A machine-learned model estimated all of the following values to approximate the stated functional; they are not calculations or measurements. Some random noise has been added.

Note on Zr-ended ZrB2(0001) (aluminium diboride structure) covered first with 11.5 atoms of H per square nanometre and then with Ru(0001) (remark: not checked against measurements): separation energy per unit area (after relaxation, impurity kept on the side that minimizes the energy) with ML-r2SCAN is 1.95 J/m2.
In the case of the Cd-on-Y substitution as a nearest neighbour of Ru substituting for Y in Y2O3 (Ia-3) (remark: all defects neutral), the defect-pair binding energy from ML-HSE06 is about 0.3 eV.
Within ML-r2SCAN, the interfacial segregation energy (energy at the preferred interface site, taking the semiconductor interior as zero) for an extra vanadium atom between lattice sites placed at the Na-on-Si(110) interface (remark: an idealized interface) comes to about -1.4 eV.
The total binding energy (energy released on assembling the neutral cluster from isolated neutral defects) obtained with ML-HSE06 for the vacancy-dopant cluster Si3V in germanium is 0.6 eV.
The predicted defect-defect binding energy for an interstitial Ni atom and a single Re atom replacing Sc side by side in bixbyite Sc2O3 (remark: all defects neutral), using ML-HSE06, is 1.59 eV.
In ML-r2SCAN, the work of separation (relaxed, with the impurity staying on whichever surface gives the lower energy) associated with In(101)/Mo2C(111) (ζ-Fe2N structure) with 7.1 atoms of P per square nanometre between film and substrate (remark: not checked against measurements) is 0.8 J/m2.
Property: interface segregation energy; system: the Hf/Si(001) interface with the Sb-on-Si substitution (remark: an idealized interface); ML-r2SCAN value: -0.9 eV.
